# A fitted model's guesses for materials that may not exist

According to ML-r2SCAN+U, CsTlO$_2$ (P4$_2$/mnm) has a predicted bandgap of 0.99 eV. At the ML-HSE level, the Cl$_\text{S}$ defect in SrSiS$_3$ (P2$_1$/c) (remark: further charges may be stable) shows a transition level ε(0/1-) measured from the VBM of 2.86 eV. According to ML-DD-RSH-CAM, the V$_\text{N}$ defect in Sr$_2$CaHf$_6$O$_6$N$_6$ (R$\bar{3}$) (remark: further charges may be stable) has a transition level ε(0/1-) measured from the VBM of 4.04 eV. According to ML-HSE, the (001) surface of Sr2Ti2GeO8 (Pnma) (from the bulk band edges) has an ionization energy of 7.48 eV. At the ML-GGA-PBEsol level, the (203) surface of PrOBr (P4/nmm) shows a specific surface energy of 0.61 J m⁻². At the ML-r2SCAN+D3 level, Si$_{14}$As$_{30}$Se$_5$S$_{51}$ glass (remark: a learned potential made the glass) shows a ΔE$_{form}$ of -0.28 eV per atom. According to ML-r2SCAN+rVV10, Zn$_{26}$Sn$_{14}$B$_{10}$Te$_{50}$ glass (remark: a learned potential made the glass) has a Young's modulus of elasticity of 31.8 GPa. According to ML-HSE, V$_2$Sb$_4$MoF$_{20}$ (Pmc2$_1$) has an ε$_{inf}$ of 2.67. At the ML-r²SCAN level, CaCoRhC2 (I-4m2) shows a Drude plasma frequency of 3.88 eV. According to ML-r²SCAN, (Al$_2$O$_3$)$_{0.407}$(SiO$_2$)$_{0.519}$(B$_2$O$_3$)$_{0.074}$ glass (remark: a learned potential made the glass) has a static dielectric constant of 5.99. According to ML-r2SCAN+rVV10 with HSE06 band edges, monolayer PdS2 on NbN(100) (remark: this method failed a lab check) has an E$_c$ − E$_F$ at the interface of 0.80 eV. According to ML-r²SCAN, amorphous Mg65N35 at 2.467 g/cm³ (remark: a learned potential made the glass) has a static dielectric constant of 12.5.